compound; space group; functional; result
monoclinic Ti9HfO20; C2/m; ML-r²SCAN; high-frequency dielectric constant 6.5
cubic sodium orthoantimonate; I-43m; ML-r2SCAN and r2SCAN+rVV10; high-frequency dielectric constant 3.0
triclinic Ca5Ir2I6Cl12; P-1; ML-r2SCAN+rVV10 and PBEsol+U; high-frequency dielectric constant 4.4
trigonal Sr3MgIrO6; P-3m1; ML-HSE06; high-frequency dielectric constant 4.3
orthorhombic Sr2Sc2O5; Pbam; ML-r²SCAN; r2SCAN high-frequency relative permittivity 3.9
orthorhombic BaGaOSb; Pca21; ML-r²SCAN; high-frequency dielectric constant 8
tetragonal Y2Ti2O5Se2; I4/mmm; ML-HSE06; high-frequency dielectric constant 6.0
monoclinic ZnCdMo6O14; Pm; ML-r2SCAN and HSE06; high-frequency dielectric constant 6.4
CsRbBe8P6; P1; ML-HSE06; high-frequency dielectric constant 7.0
triclinic Rb2KVF6; P1; ML-r2SCAN+U and HSE06; high-frequency dielectric constant 2.1
SbAsO3; P21/c; ML-HSE06; high-frequency dielectric constant 4.0
BeNiY4Se8; F-43m; ML-HSE06; high-frequency dielectric constant 6.7
trigonal Rb2CeP2; P-3m1; ML-r²SCAN; high-frequency dielectric constant 7.9
monoclinic K4Sc3Cr8GaO32; P21; ML-r²SCAN; high-frequency dielectric constant 3.2
orthorhombic KCu2PS4; Pmn21; ML-HSE06; high-frequency dielectric constant 5.0
VSiSO3; C2; ML-HSE06, on the structure from r2SCAN+U; high-frequency dielectric constant 4.1